Approximate values: calculated results with some random noise added.

Density functional theory with approximate r²SCAN+rVV10 with HSE06 band edges puts the valence-band offset (PbI2 minus SnS2) for SnS2/PbI2 bilayer (remark: this method failed a lab check: barrier for holes) at about 0.24 eV.
We report the approximate r²SCAN+rVV10 with HSE06 band edges valence-band offset (WS2 minus ScOBr) for ScOBr on WS2 (remark: this method failed a lab check: barrier for holes) as about 1.84 eV.
For YOBr/GeBi2Te4 bilayer (remark: this method failed a lab check: barrier for holes), the valence-band offset (GeBi2Te4 minus YOBr) expected from approximate r²SCAN+rVV10 with HSE06 band edges is about 2.35 eV.
For a system consisting of MgAl2S4 on antimonene (remark: this method failed a lab check: barrier for holes), the approximate r²SCAN+rVV10 with HSE06 band edges valence-band offset (antimonene minus MgAl2S4) is about 0.65 eV.
In this work, the valence-band offset (BiI3 minus In2Se3-up) for In2Se3-up/BiI3 bilayer (remark: this method failed a lab check: barrier for holes) at the approximate r²SCAN+rVV10 with HSE06 band edges level is about -0.25 eV.
In the approximate r²SCAN+rVV10 with HSE06 band edges description of CdBr2/MoTeS bilayer (remark: this method failed a lab check: barrier for holes), the valence-band offset (MoTeS minus CdBr2) is about 1.84 eV.
With approximate r²SCAN+rVV10 with HSE06 band edges, the valence-band offset (ZrS3 minus HgI2) for HgI2/ZrS3 bilayer (remark: this method failed a lab check: barrier for holes) is about 0.5 eV.
When PbI2/ZrSe3 bilayer (remark: this method failed a lab check: barrier for holes) is treated with approximate r²SCAN+rVV10 with HSE06 band edges, the valence-band offset (ZrSe3 minus PbI2) is about 0.89 eV.
The approximate r²SCAN+rVV10 with HSE06 band edges result for the valence-band offset (WTe2 minus Cu2WS4) of Cu2WS4/WTe2 bilayer (remark: this method failed a lab check: barrier for holes) is about 1.47 eV.
Applied to MoSeTe/PtTeSe bilayer (remark: this method failed a lab check: barrier for holes), approximate r²SCAN+rVV10 with HSE06 band edges gives the valence-band offset (PtTeSe minus MoSeTe) as about -0.4 eV.
At the approximate r²SCAN+rVV10 with HSE06 band edges level, the valence-band offset (WS2 minus Mo0.5W0.5Te2) for W0.5Mo0.5Te2/WS2 bilayer (remark: this method failed a lab check: barrier for holes) is -1.73 eV.
For the valence-band offset (ZrS2 minus PdSe2) for PdSe2/ZrS2 bilayer (remark: this method failed a lab check: barrier for holes), the approximate r²SCAN+rVV10 with HSE06 band edges value is -0.87 eV.
This section concerns PtTeSe/W0.25Mo0.75S2 bilayer (remark: this method failed a lab check: barrier for holes), whose valence-band offset (Mo0.75W0.25S2 minus PtTeSe) in approximate r²SCAN+rVV10 with HSE06 band edges is -0.49 eV.
In approximate r²SCAN+rVV10 with HSE06 band edges, the valence-band offset (GeH minus SnS2) associated with SnS2/GeH bilayer (remark: unreliable, as it has next to no gap; this method failed a lab check: barrier for holes) is about 2.12 eV.
Estimated valence-band offset (MoTe2 minus ZrSe2) for ZrSe2/MoTe2 bilayer (remark: this method failed a lab check: barrier for holes) (approximate r²SCAN+rVV10 with HSE06 band edges): 1.23 eV.
This section concerns ZrNI/Bi2Te2Se bilayer (remark: this method failed a lab check: barrier for holes), whose valence-band offset (Bi2Te2Se minus ZrNI) in approximate r²SCAN+rVV10 with HSE06 band edges is about -0.04 eV.
